Estimates, from a fitted model

Columns: ML-estimated lattice constant a [ångströms]; ML-estimated formation enthalpy [eV/atom]; ML-estimated atomic volume Ω [Å³]; ML-estimated T_m [K]
AlCoNi (space group Fm-3m): 3.80 -0.42 11.7 1469
Ba0.05Mg0.95Ni3C0.965 (space group Pm-3m): 3.90 -0.15 11.2 1443
CaTi0.9Ga0.1O3 (space group P6_3/mmc): 5.01 -3.4 11.3 1987
Na2Mg2Be3F12 (space group P213): 8.6 -3.6 11.3 997
Cu0.881Ga5.544Se2.2725S5.3025 (space group P-42m): 5.39 -0.8 21 1337
Cs3In2F9 (space group R-3c): 7.7 -2.9 19.4 1025
Ca5As3F (space group P6_3/mcm): 7.7 -1.8 23 1843
TmNi0.9Cu0.1Bi (space group F-43m): 6.9 -0.70 22 1534
K5AgP2 (space group P6_3/mmc): 5.41 -0.41 32 982
ZrSn (space group Pm-3m): 3.97 -0.66 23 1935
SnW3O8 (space group Ia-3): 8.8 -2.0 12.5 1410
CaY2CF2 (space group R3): 4.59 -2.2 17.6 1768
MoMn6Si6 (space group P6/mmm): 5.46 -0.37 12.2 1648
Sr3Cr2MoO9 (space group P6_3/mmc): 5.09 -2.7 11.9 2054
Gd3Co29Si4Ni10 (space group P4/nmm): 9.8 -0.25 12.2 1566
PrNiP (space group F-43m): 4.11 -1.2 18.5 1671
FeGa2Hg4Te8 (space group F-43m): 7.9 -0.28 31 882
MgMnIr (space group P6_3/mmc): 4.16 -0.31 15.4 1652
Ir0.39Sn0.61O2 (space group P4_2/mnm): 4.56 -1.5 11.5 1756
CaTe2 (space group I4/mcm): 7.3 -1.2 32 1383
Zn(BeN)2 (space group P-3m1): 2.93 -0.9 8.2 1711
Ba3Y2MoO9 (space group P-62c): 8.2 -3.2 15.4 2180
BaGe2.85Sn0.15 (space group I4/mmm): 8.3 -0.45 26 1084
Tb3NiGaS6.99O0.01 (space group P6_3): 9.6 -1.7 20 1614